Estimated by a model fitted to DFT

According to ML-estimated DFT-r2SCAN, vacancy-mediated Cl diffusion on the C sublattice in 4H-carborundum in P6_3mc (neutral) has a migration barrier of 3.47 eV.